Estimated by a model fitted to DFT

compound	space group	case	method	remark	result
monoclinic HfO2	P21/c	Cu on Hf's site next to interstitial Ni	ML-predicted HSE06 hybrid DFT	shallow levels aren't counted	trap level E$_{t}$ − E$_{v}$ (+/2+) 1.04 eV
GaP	-	substitutional zirconium impurity at the gallium site next to a substitutional hafnium impurity at the gallium site (ZrGa–HfGa)	ML-predicted HSE06 hybrid DFT	-	complex binding energy (positive = bound) for neutral defects 0.69 eV
beta-Ga2O3	C2/m	Mo on Ga's site next to Re on Ga's site	surrogate HSE06 hybrid DFT	shallow levels aren't counted	trap level E$_{t}$ − E$_{v}$ (0/+) 3.57 eV
sinoite (Si$_{2}$N$_{2}$O)	-	interstitial iron next to a substitutional carbon impurity at the nitrogen site ($\mathrm{Fe_{i}}$–$\mathrm{C_{N}}$)	estimated HSE06 hybrid DFT	-	complex binding energy (positive = bound) for ($\mathrm{C_{N}}$–$\mathrm{Fe_{i}}$)$^{+}$ formed from $\mathrm{C_{N}}^{0}$ + $\mathrm{Fe_{i}}^{+}$ 1.13 eV
3C-SiC	F-43m	substitutional ruthenium impurity at the silicon site next to a substitutional fluorine impurity at the carbon site (RuSi–FC)	surrogate HSE06 hybrid DFT	-	complex binding energy (positive = bound) for neutral defects 1.39 eV
rutile SnO$_{2}$	P4$_{2}$/mnm	substitutional indium impurity at the tin site next to a substitutional calcium impurity at the tin site (InSn–CaSn)	ML-predicted HSE06 hybrid DFT	-	complex binding energy (positive = bound) for neutral defects 0.95 eV
monoclinic InGaZnO$_{4}$	P2/m	interstitial nitrogen next to a substitutional titanium impurity at the zinc site ($\mathrm{N_{i}}$–$\mathrm{Ti_{Zn}}$), long-range-ordered alloy	estimated HSE06 hybrid DFT	-	complex binding energy (positive = bound) for ($\mathrm{Ti_{Zn}}$–$\mathrm{N_{i}}$)$^{4+}$ formed from $\mathrm{Ti_{Zn}}^{2+}$ + $\mathrm{N_{i}}^{2+}$ -1.57 eV
baddeleyite (ZrO$_{2}$)	-	substitutional scandium impurity at the zirconium site next to a substitutional lithium impurity at the zirconium site (ScZr–LiZr)	ML-estimated HSE06 hybrid DFT	shallow levels aren't counted	trap level E$_{t}$ − E$_{v}$ (4-/2-) 2.02 eV
ZnO	-	diffusion of interstitial molybdenum, q=+1	ML-predicted HSE06 hybrid DFT	-	migration barrier 0.97 eV
A-type La$_{2}$O$_{3}$	-	substitutional nickel impurity at the lanthanum site next to a substitutional aluminum impurity at the lanthanum site (NiLa–AlLa)	estimated HSE06 hybrid DFT	shallow levels aren't counted	trap depth E$_{c}$ − E$_{t}$ (2-/-) 1.16 eV
corundum (Al$_{2}$O$_{3}$)	-	substitutional lithium impurity at the aluminum site next to a substitutional gallium impurity at the aluminum site (LiAl–GaAl)	estimated HSE06 hybrid DFT	-	complex binding energy (positive = bound) for neutral defects 0.09 eV
InP	-	substitutional cadmium impurity at the indium site next to a substitutional aluminum impurity at the indium site (CdIn–AlIn)	ML-estimated HSE06 hybrid DFT	-	complex binding energy (positive = bound) for ($\mathrm{Al_{In}}$–$\mathrm{Cd_{In}}$)$^{-}$ formed from $\mathrm{Al_{In}}^{0}$ + $\mathrm{Cd_{In}}^{-}$ 0.01 eV
rhombohedral perovskite LaAlO$_{3}$	-	substitutional zinc impurity at the lanthanum site next to a substitutional zinc impurity at the aluminum site (ZnLa–ZnAl)	estimated HSE06 hybrid DFT	shallow levels aren't counted	trap depth E$_{c}$ − E$_{t}$ (+/2+) 5.09 eV
alpha-SnO	P4/nmm	S on O's site next to interstitial H	ML-estimated HSE06 hybrid DFT	-	complex binding energy (positive = bound) for ($\mathrm{S_{O}}$–$\mathrm{H_{i}}$)$^{+}$ formed from $\mathrm{S_{O}}^{0}$ + $\mathrm{H_{i}}^{+}$ 0.15 eV
Si	-	interstitial oxygen next to palladium on a lattice site ($\mathrm{O_{i}}$–$\mathrm{Pd_{Si}}$)	ML-predicted HSE06 hybrid DFT	shallow levels aren't counted	trap level E$_{t}$ − E$_{v}$ (0/+) 0.14 eV
alpha-quartz SiO$_{2}$	P3$_{2}$21	interstitial sodium next to a substitutional magnesium impurity at the silicon site ($\mathrm{Na_{i}}$–$\mathrm{Mg_{Si}}$)	ML-HSE06 hybrid DFT	-	complex binding energy (positive = bound) for ($\mathrm{Mg_{Si}}$–$\mathrm{Na_{i}}$)$^{-}$ formed from $\mathrm{Mg_{Si}}^{2-}$ + $\mathrm{Na_{i}}^{+}$ 2.6 eV
Ge	-	interstitial fluorine next to interstitial carbon ($\mathrm{F_{i}}$–$\mathrm{C_{i}}$)	ML-predicted HSE06 hybrid DFT	shallow levels aren't counted	trap level E$_{t}$ − E$_{v}$ (-/0) 0.47 eV
wurtzite BeO	P6$_{3}$mc	substitutional titanium impurity at the beryllium site next to a substitutional iron impurity at the beryllium site (TiBe–FeBe)	estimated HSE06 hybrid DFT	shallow levels aren't counted	trap depth E$_{c}$ − E$_{t}$ (0/+) 4.3 eV
2H-WSe$_{2}$	-	substitutional rhenium impurity at the tungsten site next to a substitutional sodium impurity at the tungsten site (ReW–NaW)	ML-HSE06 hybrid DFT	-	complex binding energy (positive = bound) for ($\mathrm{Na_{W}}$–$\mathrm{Re_{W}}$)$^{-}$ formed from $\mathrm{Na_{W}}^{2-}$ + $\mathrm{Re_{W}}^{+}$ 1.14 eV
cubic C	Fd-3m	phosphorus on a lattice site next to chlorine on a lattice site (PC–ClC)	ML-estimated HSE06 hybrid DFT	-	complex binding energy (positive = bound) for ($\mathrm{Cl_{C}}$–$\mathrm{P_{C}}$)$^{-}$ formed from $\mathrm{Cl_{C}}^{-}$ + $\mathrm{P_{C}}^{0}$ 3.38 eV
GaN	-	nitrogen vacancy next to a substitutional silicon impurity at the gallium site (VN–SiGa)	ML-HSE06 hybrid DFT	shallow levels aren't counted	trap level E$_{t}$ − E$_{v}$ (+/2+) 2.43 eV
monoclinic ordered Hf$_{0.5}$Zr$_{0.5}$O$_{2}$	Pc	substitutional yttrium impurity at the zirconium site next to a substitutional silver impurity at the hafnium site (YZr–AgHf), long-range-ordered alloy	estimated HSE06 hybrid DFT	-	complex binding energy (positive = bound) for ($\mathrm{Ag_{Hf}}$–$\mathrm{Y_{Zr}}$)$^{3-}$ formed from $\mathrm{Ag_{Hf}}^{2-}$ + $\mathrm{Y_{Zr}}^{-}$ -0.14 eV
Y2O3	Ia-3	Mn migration by the vacancy mechanism, bixbyite, on Y's site, paired with a vacancy of Y, charge +1	ML-estimated r2SCAN meta-GGA	-	migration barrier 2.78 eV
zircon-type HfSiO$_{4}$	-	interstitial carbon next to a substitutional scandium impurity at the silicon site ($\mathrm{C_{i}}$–$\mathrm{Sc_{Si}}$)	surrogate HSE06 hybrid DFT	shallow levels aren't counted	trap depth E$_{c}$ − E$_{t}$ (2-/-) 2.28 eV
SrTiO3	I4/mcm	Y migration by the interstitial mechanism, tetragonal, charge +3	estimated r2SCAN meta-GGA	-	migration barrier 1.65 eV
AlAs	-	diffusion of interstitial selenium, q=-2	ML-estimated HSE06 hybrid DFT	-	migration barrier 1.4 eV
zinc-blende gallium arsenide	-	boron substitutional on gallium complexed with a bromine substitutional on arsenic	surrogate HSE06 hybrid DFT	-	complex binding energy (positive = bound) for ($\mathrm{B_{Ga}}$–$\mathrm{Br_{As}}$)$^{0}$ formed from $\mathrm{B_{Ga}}^{0}$ + $\mathrm{Br_{As}}^{0}$ 0.25 eV
MgO	-	substitutional lithium impurity at the magnesium site next to a substitutional lanthanum impurity at the magnesium site (LiMg–LaMg)	surrogate HSE06 hybrid DFT	-	complex binding energy (positive = bound) for E$_{F}$ at the CBM 0.59 eV
ZrSiO4	I41/amd	Na on Zr's site next to W on Zr's site	surrogate HSE06 hybrid DFT	-	complex binding energy (positive = bound) for ($\mathrm{Na_{Zr}}$–$\mathrm{W_{Zr}}$)$^{-}$ formed from $\mathrm{Na_{Zr}}^{3-}$ + $\mathrm{W_{Zr}}^{2+}$ 1.97 eV
beta-Si$_{3}$N$_{4}$	-	substitutional indium impurity at the silicon site next to a substitutional carbon impurity at the silicon site (InSi–CSi)	estimated HSE06 hybrid DFT	-	complex binding energy (positive = bound) for ($\mathrm{C_{Si}}$–$\mathrm{In_{Si}}$)$^{3-}$ formed from $\mathrm{C_{Si}}^{2-}$ + $\mathrm{In_{Si}}^{-}$ -0.3 eV
AlN	P63mc	C migration by the interstitial mechanism, wurtzite, charge 0	surrogate HSE06 hybrid DFT	-	migration barrier 1.77 eV
zinc blende BN	-	boron self-interstitial next to a substitutional fluorine impurity at the nitrogen site ($\mathrm{B_{i}}$–$\mathrm{F_{N}}$)	ML-HSE06 hybrid DFT	shallow levels aren't counted	trap level E$_{t}$ − E$_{v}$ (+/2+) 1.68 eV